Y2Ir3PtGa4 in P-4m2 by ML-r²SCAN → reflectivity for light of wavelength 450 nm 52.7 %
Ga5RuB4 in C2/m by ML-r²SCAN → absorption cross section per particle volume (C_abs/V) for a small sphere immersed in water, 700 to 1350 nm 4.30 μm²/μm³
AgLaOS(001)/Ge(111) stack, fit 2 by ML-r²SCAN+rVV10 → shortest interatomic distance across the interface 2.44 angstrom
MnTbGe3 in Cmmm by ML-r²SCAN → Im ε_inter at ħω = 1 eV 30.0
ordered Sr2NBr0.5Cl0.5 in R-3m by ML-HSE06 → estimated Eg (direct) 2.93 eV
IrSrO4 in C2/c, (0 2 1)-oriented surface by ML-r²SCAN → estimated surface bandgap Eg 0.20 eV
SnAu2Sr2 in C2/c by ML-r²SCAN → Im ε_inter at ħω = 1 eV 39.1
Ga5Zn8Ag in I-4 by ML-r²SCAN → speed of sound (transverse waves) 2.00 km s⁻¹
SbMoO4 in Pna21 by ML-HSE06 → saturation magnetic polarisation Js 0.141 T
HfMg4N4 in I-4, at a temperature of 300 K by ML-r²SCAN → median mean free path of heat-carrying phonons 83 nm
Ta9Mn3Y2 in C2/c by ML-r²SCAN → density of states at the Fermi level 0.85 per eV per atom
SnBa2S4 in P21 by ML-r²SCAN+rVV10 → magnetization M 0.000 Bohr magnetons per atom
Sc2Be3Cu28Ge13Rh12 in P21/m by ML-r²SCAN → reflectivity for light of wavelength 550 nm 53.8 %
Gd2GaCoTe2O12 in P63/m by ML-r²SCAN+U → effective mass of electrons along the crystallographic c axis 8.8 m_e
Ni6VO4(PO4)3 in P1, Al on Ni's site by ML-r²SCAN, against HSE06's band edges → ionization energy of the deepest defect level, measured from the nearer band edge 1.10 eV
Hf2Sc4O in C2/m by ML-r²SCAN → Im ε_inter at ħω = 2 eV 17.8
Sr6Sc9Cr3Te2Se12 in P4mm by ML-r²SCAN → λ at the reflectance dip 542 nm
YSrGe4 in Immm by ML-r²SCAN → plasmonic figure of merit −ε′/ε″ at 633 nm 0.17
NbNiAgPt in Pmmm by ML-r²SCAN → root mean square (RMS) electron velocity on the Fermi surface 4.60 ×10⁵ m/s
Co5Ni2Sc2 in P-1 by ML-r²SCAN → Im ε_inter at ħω = 1 eV 48.9
HoMg2 in P63/mmc by ML-r²SCAN → bare intraband plasma frequency ħω_p 3.38 eV
Ir2AlGe2 in P4/mmm by ML-r²SCAN → C33 342 GPa
CaB2TeO6 in P-31c by ML-r²SCAN → bandgap calculated with spin–orbit coupling (SOC) 3.00 eV
TcCs3H8 in I-42m by ML-r²SCAN shifted to the HSE06 gap → refractive index at a wavelength of 589 nm 1.85